Na7Hg4I14Br (space group Pm)
functional: ML-r²SCAN+rVV10
predicted slope of the minimum direct gap vs. ln(V/V_0): 0.78 eV

CdF₅Ti (space group C2/c)
functional: ML-r²SCAN+U
predicted slope of the minimum direct gap vs. ln(V/V_0): 0.08 eV

O₁₂W₂Y₅ (space group C2/m)
functional: ML-r²SCAN+U
predicted slope of the minimum direct gap vs. ln(V/V_0): 0.38 eV

AcMgO₄Y (space group P2₁)
functional: ML-DFT (r2SCAN)
predicted slope of the minimum direct gap vs. ln(V/V_0): -1.04 eV

CaSnTe₂ (space group P4/nmm)
functional: ML-r²SCAN+rVV10
predicted slope of the minimum direct gap vs. ln(V/V_0): 2.11 eV

As₄Ga₂Sr₃ (space group C2/c)
functional: ML-r²SCAN+rVV10
predicted slope of the minimum direct gap vs. ln(V/V_0): 0.04 eV

F₇H₄Li₂Mg₂P (space group Pnma)
functional: ML-DFT (r2SCAN)
predicted slope of the minimum direct gap vs. ln(V/V_0): -4.48 eV

Ca₁₂P₂S₃Se₆Te₁₀ (space group I222)
functional: ML-r²SCAN+rVV10
predicted slope of the minimum direct gap vs. ln(V/V_0): 1.94 eV

Bi₂Br₇Tl (space group P-1)
functional: ML-r²SCAN+rVV10
predicted slope of the minimum direct gap vs. ln(V/V_0): 1.17 eV

O₁₂PRu₃Sr₄ (space group C2/m)
functional: ML-DFT (r2SCAN)
predicted slope of the minimum direct gap vs. ln(V/V_0): 0.27 eV

In₂MnSe₆Zr₂ (space group C2/m)
functional: ML-r²SCAN+rVV10
predicted slope of the minimum direct gap vs. ln(V/V_0): 4.91 eV

O₂₁Sn₈ (space group P-1)
functional: ML-r²SCAN+U
predicted slope of the minimum direct gap vs. ln(V/V_0): -4.05 eV

CdO₃Si (space group I4₁/a)
functional: ML-DFT (r2SCAN)
predicted slope of the minimum direct gap vs. ln(V/V_0): -4.90 eV

AlZrMoO6 (space group P42nm)
functional: ML-r²SCAN+U
predicted slope of the minimum direct gap vs. ln(V/V_0): -0.23 eV

ZrGeF6 (space group Fm-3m)
functional: ML-DFT (r2SCAN)
predicted slope of the minimum direct gap vs. ln(V/V_0): 7.10 eV

AgAl₂O₆V (space group C2/c)
functional: ML-DFT (r2SCAN)
predicted slope of the minimum direct gap vs. ln(V/V_0): 1.42 eV

C3Na5NO3 (space group P21/c)
functional: ML-r²SCAN+rVV10
predicted slope of the minimum direct gap vs. ln(V/V_0): -1.12 eV

Cs₃H₃Mo₄O₁₆Zn (space group P-1)
functional: ML-DFT (r2SCAN)
predicted slope of the minimum direct gap vs. ln(V/V_0): 0.70 eV

CoLiO₄Pd (space group P3m1)
functional: ML-r²SCAN+U
predicted slope of the minimum direct gap vs. ln(V/V_0): -0.28 eV

Y3NO6 (space group Cmc21)
functional: ML-r²SCAN+rVV10
predicted slope of the minimum direct gap vs. ln(V/V_0): 2.81 eV

Na₁₀O₁₂TaTl₃ (space group Cmmm)
functional: ML-DFT (r2SCAN)
predicted slope of the minimum direct gap vs. ln(V/V_0): -2.35 eV

F₇Na₃Pb (space group Cm)
functional: ML-DFT (r2SCAN)
predicted slope of the minimum direct gap vs. ln(V/V_0): -0.98 eV